Predictions of a model fitted to DFT (not first-principles results):

[ML-r2SCAN] Sr₂Mg₁₅Ga₂ (space group Fddd, no. 70): solar absorptance αs (opaque) = 21.1 %
[ML-r2SCAN] SrCu₂Au₃ (space group P6/mmm, no. 191): C12 = 83 GPa
[ML-r2SCAN] Ba₄La₆Mg₄₅Zr₅ (space group P3m1, no. 156): R(650 nm) = 67.1 %
[ML-r2SCAN] Mg8SnGa2 (space group P3): interband contribution to ε2 at 0.5 eV = 83